Surrogate-model predictions

## 4H-SiC, complex formed by a substitutional iodine impurity at the silicon site and a substitutional aluminum impurity at the silicon site (I<sub>Si</sub>–Al<sub>Si</sub>)
ML-predicted HSE06 results
binding energy (positive if they attract) (Al_Si(-1) + I_Si(0) → Al_Si–I_Si(-1)): 0.23 eV